Estimated by a model fitted to DFT

Calculations on ScB12(110) on top of cubic BN(110) with ML-estimated r2SCAN+rVV10 (remark: this method failed a lab check: work of separation) yield a work of separation of 2.15 J/m².
Calculations on WB(001) on top of Mo2N(100) with ML-estimated r2SCAN+rVV10 yield a work of separation of 4.01 J/m².
Calculations on Fm-3m Cu(111) on Fm-3m Al(110) with ML-estimated r2SCAN+rVV10 yield a work of separation of 2.67 J/m².
Calculations on SrS2(100) on top of AgAlTe2(103) with ML-estimated r2SCAN+rVV10 yield a work of separation of 0.65 J/m².
Calculations on TaSi2(10-10) on top of CdTe(100) with ML-estimated r2SCAN+rVV10 (remark: this method failed a lab check: work of separation) yield a work of separation of 1.31 J/m².
Calculations on P-62m CaAgP(10-10) on I4/mcm TlInSe2(100) with ML-estimated r2SCAN+rVV10 yield a work of separation of 0.97 J/m².
With ML-estimated r2SCAN+rVV10, we obtain for MgB2(10-11) on top of FeAl6(100) a work of separation of 2.28 J/m².
Calculations on Y2Si2O7(010) on top of AlTaO4(010) with ML-estimated r2SCAN+rVV10 yield a work of separation of 1.82 J/m².
With ML-estimated r2SCAN+rVV10, we obtain for HoTl(110) on top of cubic GaN(110) (remark: this method failed a lab check: work of separation) a work of separation of 2.16 J/m².
Calculations on YRh2(100) on top of LaS(100) with ML-estimated r2SCAN+rVV10 yield a work of separation of 1.99 J/m².
Calculations on a Cu(111)/InTaO4(−111) stack with ML-estimated r2SCAN+rVV10 (remark: this method failed a lab check: a work of adhesion's change between two substrates) yield a work of separation of 1.11 J/m².
Calculations on AlB2-type YSi2(11-20) on top of tetragonal ZrO2(101) with ML-estimated r2SCAN+rVV10 (remark: this method failed a lab check: work of separation) yield a work of separation of 0.92 J/m².